Neural-network predictions for materials that may not exist.

We ran ML-r²SCAN on Co4Cu4TcSn6Pt5 (I-42m, No. 121) and found that its resistivity times mean free path along worst axis is 34.7 ×10⁻¹⁶ Ω m².